A machine-learned model estimated all of the following values to approximate the stated functional; they are not calculations or measurements. Some random noise has been added.

The predicted interface segregation energy (referenced to the dopant inside the semiconductor, negative if the best interface site attracts it) for the Se_Si substitutional defect at the plane of contact between BaGe and Si(100) (remark: an idealized interface), using surrogate r2SCAN, is about -2.5 eV.
According to surrogate HSE06, the pair binding energy (energy released on pairing) for neutral defects for the Zr–W complex (Zr_Si–W_i) in zinc-blende Si0.5Ge0.5 (ordered alloy) equals 1.2 eV.
For a vacancy of Ti next to Hf on Ti's site in tetragonal SrTiO3 (I4/mcm), the surrogate HSE06 binding energy Eb (neutral pair from neutral constituents, > 0 is attractive) is about -0.3 eV.
Modelling an interstitial Na atom attached to the TeV complex in Si (remark: all defects neutral) with surrogate HSE06, one finds that the binding energy of the added interstitial is 2.1 eV.
The surrogate r2SCAN prediction for the segregation energy per dopant atom of the As_Si substitutional defect at the interface that Si(100) forms with RuO₂ (remark: an idealized interface) is -0.9 eV.
Property: complex binding energy for neutral defects (energy cost of separating the pair); system: Sc-site Na neighboring interstitial Al in cubic scandium oxide; surrogate HSE06 value: 7.4 eV.
The surrogate r2SCAN prediction for the segregation energy per dopant atom of the NbCrN/Si(100) heterointerface hosting Ge on a host lattice site (remark: an idealized interface) is 0.1 eV.
Surrogate HSE06 predicts the neutral-state binding energy for a pair of adjacent defects in monolayer WSe₂ comprising one Cu atom adsorbed on the sheet and Sn at a site normally held by W to be 1.96 eV.
Evaluating the pair binding energy (neutral pair from neutral constituents, positive = bound) for a substitutional B impurity at the Si site complexed with a substitutional Al impurity at the Si site in zinc-blende Si0.5Ge0.5 (chemically ordered alloy) with surrogate HSE06 gives 0.63 eV.
The predicted relaxed work of adhesion for Mo(110)/Ta₃N₅(110) (pseudobrookite type) with 2.7 atoms/nm² of Zr between film and substrate (remark: not checked against measurements), using surrogate r2SCAN, is about 2.0 J/m².
Modelling Pt at an interstitial site at the MoAl₅/Si(111) interface (remark: an idealized interface) with surrogate r2SCAN, one finds that the best-site segregation energy is -2.15 eV.
As for the nearest-neighbour pair of the Sc adatom and Cu substituting for W in monolayer WSe₂, the defect binding energy (pair and separate parts all uncharged, positive means bound) with surrogate HSE06 comes out at 4.72 eV.
For the work of adhesion (energy per area to part the interface into relaxed surfaces, leaving the impurity where the energy is lower) for Al₃Sc(111) on MgF₂(110) (rutile type) with N impurities at 6.7e14 cm⁻² between them (remark: this method failed a lab check: a work of adhesion's change between two substrates), the surrogate r²SCAN+rVV10 value is 0.82 J/m².
With exchange and correlation described by surrogate r2SCAN, the best-site segregation energy for substitutional In where HfH₂ (relaxed from COD 2310961) meets Si(100) (remark: an idealized interface) is about -0.9 eV.
